Output of a DFT surrogate for known or invented materials

When the (100) surface of Bi2(SO3)3 (P21/c) (from the bulk band edges) is calculated with ML-DFT (r2SCAN), the IP is 7.3 eV.

We ran ML-DFT (r2SCAN) on the (31-2) surface of Li7Ti5O12 (C2/m) and found that its surface energy γ is 1.0 J/m².

We ran ML-r2SCAN+U on MgUCoWO8 (P1) and found that its hole effective mass m_p* is 7 mₑ.

We ran ML-DFT (r2SCAN) on CaSi2NiSn2Pt4 (I-4m2) and found that its estimated energy band gap is 0.0 eV.

We ran ML-DFT (r2SCAN) on Zn and Zr on each other's sites in Zr3Zn11 (Immm) (charge: 0) and found that its swap energy ΔE_swap for two nearby atoms is 1.8 eV.

We ran ML-DFT (r2SCAN) on the In_Rh + Rh_In antisite pair in CaRhIn5 (P4/mmm, no. 123) (charge: 0) and found that its swap energy ΔE_swap for two nearby atoms is 2.2 eV.

When Sn (100) on top of antifluorite-structured Li2O (111) is calculated with ML-r2SCAN+rVV10 with HSE06 band edges, the Schottky barrier Φ_n is 5.1 eV.

We ran ML-r2SCAN+rVV10 on a film of rhombohedral GeTe (11-20) on Mg3P2 (110) (remark: this method failed a lab check) and found that its separation work is 0.9 J/m².